Estimated by a model fitted to DFT

Crystal & Method & Remark & Result \\
\hline
CsCl-type HoRh(111) with a cubic ZrIr$_3$(100) overlayer & ML-predicted r²SCAN+rVV10 & - & interface separation energy 4.43 J/m^2 \\
I4/m Nb5Te4(110) on P63/mmc PdTe(0001) & ML-predicted r²SCAN+rVV10 & - & interface separation energy 1.16 J/m^2 \\
orthorhombic ZnAs(100) with a C49 HfGe$_2$(001) overlayer & ML-predicted r²SCAN+rVV10 & this method failed a lab check: work of separation & interface separation energy 1.1 J/m^2 \\
hexagonal Ru(10$\bar{1}$0) with an orthorhombic Cu$_2$SnTe$_3$(010) overlayer & ML-predicted r²SCAN+rVV10 & - & interface separation energy 2.53 J/m^2 \\
TiAl(101) on Ni2B(101) (CuAl2 structure) & ML-predicted r²SCAN+rVV10 & this method has passed no lab check, and failed one on pairs that react & work of interfacial separation per unit area 4.54 J/m^2 \\
cubic CsPbF$_3$(110) with a cubic YSe(100) overlayer & ML-predicted r²SCAN+rVV10 & this method failed a lab check: work of separation & interface separation energy 0.9 J/m^2 \\
tetragonal AgLaOS(001) with a rhombohedral RbDyO$_2$(0001) overlayer & ML-predicted r²SCAN+rVV10 & - & interface separation energy 0.66 J/m^2 \\
Fm-3m Au(100) on P63/mmc Ti2GaN(0001) & ML-predicted r²SCAN+rVV10 & - & interface separation energy 4.45 J/m^2 \\
hexagonal Na$_3$P(0001) with a cubic SrF$_2$(111) overlayer & ML-predicted r²SCAN+rVV10 & - & interface separation energy 0.42 J/m^2 \\
monoclinic ScTaO$_4$(010) with a trigonal Ta$_2$C(10$\bar{1}$0) overlayer & ML-predicted r²SCAN+rVV10 & this method failed a lab check: work of separation & interface separation energy 2.42 J/m^2 \\
cubic GaSb(100) with a L12 VRh$_3$(100) overlayer & ML-predicted r²SCAN+rVV10 & this method failed a lab check: work of separation & interface separation energy 3.06 J/m^2 \\
t-HfO$_2$(001) with a monoclinic Lu$_2$WO$_6$(101) overlayer & ML-predicted r²SCAN+rVV10 & - & interface separation energy 1.9 J/m^2 \\